Rough figures, taken from calculations and perturbed at random

{"compound": "4H-SiC", "system": "V_Si defect in the first coordination shell of As at a site normally held by Si", "method": "approximate HSE06", "remark": "As_Si–v_Si can rearrange into a lower defect; v_Si can rearrange into a lower defect", "energy released by the reaction As_Si(+1) + v_Si(-3) → As_Si–v_Si(-2) [eV]": 1.07}
{"compound": "B1 MgO", "system": "Ga on Mg's site next to a vacancy of Mg", "method": "approximate HSE06", "binding energy (positive if they attract) (Ga_Mg(+1) + v_Mg(0) → Ga_Mg–v_Mg(+1)) [eV]": 0.03}
{"compound": "diamond-cubic Ge", "space_group": "Fd-3m", "system": "N on the Ge site beside Ga substituting for Ge", "method": "approximate HSE06", "-1/-2 transition level relative to the CBM (downward) [eV]": -0.23}
{"compound": "h-BN", "system": "C on N's site next to a vacancy of N", "method": "approximate HSE06", "remark": "C_N–v_N(0) has rearranged away from the named sites", "ε(+1/0) measured down from the conduction band edge [eV]": 4.78}
{"compound": "diamond cubic Si", "space_group": "Fd-3m", "system": "In-on-Si substitution in the first coordination shell of an interstitial Ni atom", "method": "approximate HSE06", "0/-1 ionization level above the VBM [eV]": 0.5}
{"compound": "sapphire (Al2O3)", "system": "single Zr atom replacing Al with N on the O sublattice as its nearest neighbour", "method": "approximate HSE06", "charge-neutral pair binding energy [eV]": 4.53}
{"compound": "bulk 2H-MoS2", "system": "complex of a N atom occupying a S site and a Mo vacancy", "method": "approximate HSE06", "remark": "N_S–v_Mo(-1) can rearrange into a lower defect; N_S–v_Mo can rearrange into a lower defect", "equilibrium binding energy at mid-gap [eV]": 0.14}
{"compound": "hexagonal La2O3", "space_group": "P-3m1", "system": "Hf_La-V_O complex", "method": "approximate HSE06", "depth of the +3/+2 level below the CBM [eV]": 0.96}